Machine-learning estimates, not calculations

When hexagonal Co(101̄0)/hexagonal Ru(101̄0) is calculated with ML-predicted r2SCAN+rVV10, the work of separation is 4.57 J/m².